ML-r2SCAN with HSE06 band edges predicts that PtAl2 on CdS(10-10) (remark: this method failed a lab check) has an electron barrier of 0.14 eV.
ML-r2SCAN with HSE06 band edges gives VP deposited on diamond (001) (remark: this method failed a lab check) an electron barrier of 4.07 eV.
ML-r2SCAN with HSE06 band edges gives Ni2Si on ZnO(10-10) (remark: this method failed a lab check) an electron barrier of -0.14 eV.
ML-r2SCAN with HSE06 band edges gives V₃Sn deposited on c-BN (110) (remark: this method failed a lab check) an electron barrier of 3.09 eV.